Compound	Theory	Electron injection barrier [eV]
Ir(001)/Si-terminated X1 oxyorthosilicate-structured La2SiO5(010) interface	ML-r2SCAN+rVV10 with HSE06 band edges	2.91
Bi(0001)/BaO-terminated cubic perovskite-structured BaZrO3(001) interface	ML-r2SCAN+rVV10 with HSE06 band edges	2.84